Machine-learning estimates, not calculations

Within ML-predicted HSE06, Cl on As's site next to interstitial N in cubic BAs (space group F-43m) is found to have an E_b (positive = bound) for neutral pair from neutral constituents of 2.47 eV.
Within surrogate HSE06, a complex of a Na interstitial defect and a Ca-for-Al substitution in α-Al₂O₃ is found to have an E_b (positive = bound) for (Ca_{Al}-Naᵢ)[-2] from Ca_{Al}[-1] + Naᵢ[-1] of 0.21 eV.
Within ML-estimated HSE06, a complex of a S-for-N substitution and a Be-for-B substitution in hexagonal BN is found to have an E_b (positive = bound) for (Be_{B}-S_{N})[0] from Be_{B}[-1] + S_{N}[+1] of 1.72 eV.
Within surrogate HSE06, a complex of a Cr interstitial defect and a B-for-Ce substitution in ceria (CeO₂) (space group Fm3̄m, no. 225) (remark: shallow levels aren't counted) is found to have an E_c − ε(0/-1) of 0.54 eV.
A complex of a Cu interstitial defect and a F-for-C substitution in 4H-SiC (space group P6₃mc, no. 186) was studied in ML-predicted HSE06, where its E_b (positive = bound) for neutral pair from neutral constituents equals 2.46 eV.
C on Ge's site next to interstitial Cr in diamond-cubic Ge (space group Fd-3m) was studied in surrogate HSE06 (remark: shallow levels aren't counted), where its ε(+1/0) − E_v equals 0.49 eV.
Within ML-estimated HSE06, a complex of a Lu-for-Y substitution and a K-for-Y substitution in cubic Y₂O₃ is found to have an E_b (positive = bound) for Fermi level in the middle of the gap of 0.12 eV.
A complex of a Cu interstitial defect and a Sb-for-Ge substitution in α-quartz GeO₂ was studied in surrogate HSE06, where its E_b (positive = bound) for Fermi level at the conduction band minimum equals 1.38 eV.
N on O's site next to interstitial Li in rutile TiO2 (space group P42/mnm) was studied in estimated HSE06, where its E_b (positive = bound) for Fermi level at the host's own trapped hole's level equals -0.74 eV.
Within ML-predicted HSE06, a complex of a N interstitial defect and a Ta-for-Sc substitution in cubic Sc₂O₃ (space group Ia3̄, no. 206) (remark: shallow levels aren't counted) is found to have an ε(+4/+3) − E_v of 1.2 eV.
Ge on Si's site next to O on Si's site in diamond cubic Si (space group Fd-3m) was studied in surrogate HSE06, where its E_b (positive = bound) for neutral pair from neutral constituents equals 0.45 eV.
Within ML-predicted HSE06, a complex of a Li interstitial defect and a F interstitial defect in monoclinic ZrO₂ (remark: shallow levels aren't counted) is found to have an ε(+1/0) − E_v of 1.08 eV.
Within surrogate HSE06, a complex of a Zn-for-Sn substitution and a Na-for-Sn substitution in rutile SnO₂ (space group P4₂/mnm, no. 136) (remark: shallow levels aren't counted) is found to have an ε(+1/0) − E_v of 0.49 eV.
A complex of a H interstitial defect and a F-for-Sb substitution in GaSb-I was studied in ML-estimated HSE06 (remark: shallow levels aren't counted), where its E_c − ε(+1/-1) equals 0.23 eV.
Migration of the Zr interstitial in wurtzite GaN (space group P6₃mc, no. 186) (q=+2) was studied in ML-r2SCAN, where its migration barrier equals 1.77 eV.
Migration of the Co interstitial in ordered crystalline InGaZnO₄ (space group P2/m, no. 10) (q=+1) was studied in estimated HSE06, where its migration barrier equals 0.53 eV.
Within ML-estimated HSE06, Cd on Hf's site next to a vacancy of Zr in HfZrO4 (space group Pc) (an ordered alloy) (remark: shallow levels aren't counted) is found to have an ε(0/-1) − E_v of 1.23 eV.
A complex of a Cr interstitial defect and a Se-for-F substitution in CaF₂ (space group Fm3̄m, no. 225) was studied in estimated HSE06, where its E_b (positive = bound) for (Se_{F}-Crᵢ)[+1] from Se_{F}[0] + Crᵢ[+1] equals 1.86 eV.
Within ML-estimated HSE06, a complex of a Na interstitial defect and an Al-for-W substitution in 2H-WSe₂ (space group P6₃/mmc, no. 194) is found to have an E_b (positive = bound) for (Al_{W}-Naᵢ)[0] from Al_{W}[-1] + Naᵢ[+1] of 0.54 eV.
Within ML-estimated r2SCAN, migration of the Zr interstitial in wurtzite BeO (space group P6₃mc, no. 186) (q=+4) is found to have a migration barrier of 2.9 eV.
Within ML-predicted HSE06, a Pt-vacancy complex in cubic diamond (C) is found to have an E_b (positive = bound) for (Pt_{C}-v_{C})[-1] from Pt_{C}[0] + v_{C}[-1] of 9.05 eV.
Cu on Hf's site next to Zr on Hf's site in monoclinic HfO2 (space group P21/c) was studied in ML-estimated HSE06 (remark: shallow levels aren't counted), where its ε(-2/-3) − E_v equals 3.11 eV.
A complex of an O interstitial and a Cu interstitial defect in α-quartz SiO₂ was studied in surrogate HSE06, where its E_b (positive = bound) for (Cuᵢ-Oᵢ)[-1] from Cuᵢ[+1] + Oᵢ[-2] equals 3.06 eV.
Within ML-predicted HSE06, migration of the vanadium interstitial in zircon-type HfSiO₄ (space group I4₁/amd, no. 141) (q=+5) is found to have a migration barrier of 1.28 eV.
Within ML-HSE06, a complex of a N interstitial defect and a Ba-for-In substitution in zinc-blende InP is found to have an E_b (positive = bound) for (Ba_{In}-Nᵢ)[-2] from Ba_{In}[-1] + Nᵢ[-1] of -0.05 eV.
Within ML-predicted r2SCAN, v_{Zn}-mediated As_{Zn} diffusion in zinc-blende ZnSe (space group F4̄3m, no. 216) (q=-1) is found to have a migration barrier of 1.84 eV.
Ag on Zn's site next to Be on Zn's site in wurtzite ZnO (space group P63mc) was studied in ML-HSE06, where its E_b (positive = bound) for (Ag_{Zn}-Be_{Zn})[+1] from Ag_{Zn}[+1] + Be_{Zn}[0] equals 0.32 eV.
Within surrogate HSE06, a complex of a Mn interstitial defect and a La-for-Al substitution in w-AlN is found to have an E_b (positive = bound) for Fermi level in the middle of the gap of 0.39 eV.
Within ML-predicted HSE06, C on O's site next to Cu on Sn's site in alpha-SnO (space group P4/nmm) (remark: shallow levels aren't counted) is found to have an ε(+3/+2) − E_v of 0.6 eV.
Hf on In's site next to S on As's site in CuAu-I ordered InGaAs2 (space group P-4m2) (an ordered alloy) was studied in ML-predicted HSE06, where its E_b (positive = bound) for (Hf_{In}-S_{As})[0] from Hf_{In}[+1] + S_{As}[+1] + 2 e⁻ equals -0.19 eV.
Within ML-predicted r2SCAN, v_{Ni}-mediated P_{Ni} diffusion in orthorhombic NiSi (space group Pnma, no. 62) is found to have a migration barrier of 2.1 eV.
As on Si's site next to S on Si's site in zinc-blende SiGe (space group F-43m) (an ordered alloy) was studied in surrogate HSE06, where its E_b (positive = bound) for Fermi level at the valence band maximum equals -0.54 eV.